This document contains no calculations or measurements, only machine-learned estimates of what each named method would give. Some random noise has been added.

For a system consisting of SiGe, ordered as zinc blende (the real alloy is random) containing Pd on the Ge sublattice and the O interstitial as nearest neighbours, the surrogate HSE06 pair binding energy (energy of the isolated neutral defects minus that of the neutral pair) is 0.1 eV.
Surrogate HSE06 puts the neutral-pair binding energy (positive when the pair is more stable than its separate neutral parts) for the Na_Si substitutional defect and the vanadium-on-Si substitution on neighbouring sites in silicon at 3.2 eV.
Using surrogate HSE06, we find that the association energy (energy released on pairing, with all species neutral) for a defect pair in germanium with Al on the Ge sublattice next to Co occupying one Ge site is about 0.2 eV.
In the case of Re occupying one Si site immediately neighbouring interstitial vanadium in SiGe (F-43m), the neutral-pair binding energy (positive when the pair is more stable than its separate neutral parts) from surrogate HSE06 is 2.4 eV.
